Properties predicted by machine learning for possibly hypothetical materials (not simulated directly)

When Ba3SrLa2Sn2O12 (space group P212121) is calculated with ML-r2SCAN shifted to the HSE06 gap, the refractive index at 589 nm is 2.03.
We ran ML-r2SCAN shifted to the HSE06 gap on Cs2F12NaSb3 (space group R-3m) and found that its refractive index at 589 nm is 1.60.
We ran ML-r2SCAN+rVV10 shifted to the HSE06 gap on BaNaLiCl4 (space group P63/mmc) and found that its refractive index at 589 nm is 1.67.
We ran ML-r2SCAN+rVV10 shifted to the HSE06 gap on RbH21C20N8O16 (space group I4/mcm) and found that its refractive index at 589 nm is 1.79.
We ran ML-r2SCAN+U shifted to the HSE06 gap on As4Ba2FeHO14 (space group P1) and found that its refractive index at 589 nm is 1.78.
When Ba4Fe3S6F4 (space group Pnma) is calculated with ML-r2SCAN shifted to the HSE06 gap, the refractive index at 589 nm is 2.53.
When BaCa5Cs2Te9Th (space group Cm) is calculated with ML-r2SCAN+rVV10 shifted to the HSE06 gap, the refractive index at 589 nm is 2.64.
When LaCe3Se4Br4 (space group P63/m) is calculated with ML-r2SCAN+rVV10 shifted to the HSE06 gap, the refractive index at 589 nm is 2.33.
When AlHfIrV (space group R-3) is calculated with ML-r2SCAN shifted to the HSE06 gap, the refractive index at 589 nm is 5.12.
We ran ML-r2SCAN shifted to the HSE06 gap on CdPr2S4 (space group Fd-3m) and found that its refractive index at 589 nm is 2.55.
When Si7H5MnNO5 (space group P21/c) is calculated with ML-r2SCAN+rVV10 shifted to the HSE06 gap, the refractive index at 589 nm is 1.81.
We ran ML-r2SCAN+rVV10 shifted to the HSE06 gap on InSe3Y (space group P21/m) and found that its refractive index at 589 nm is 2.75.